Estimates, from a fitted model

"YFe₂.₇₆Zn₀.₂₄ (#166)","ML-estimated lattice parameter c","6.5 Å"
"EuRu₂Bi₂ (#139)","ML-estimated lattice parameter c","15.3 Å"